crystal, symmetry, theory, r2SCAN electronic dielectric constant
Sr3LaWN5, P21/m, ML-r²SCAN, 5.51